According to ML-r2SCAN with HSE06 band edges, interstitial oxygen in yttrium titanium oxide Y₂TiO₅ (#62) (at the allowed chemical potentials that minimize its formation energy) (remark: further charges may be stable) has a ΔHf (EF = E_VBM + Eg/2) of 1.32 eV.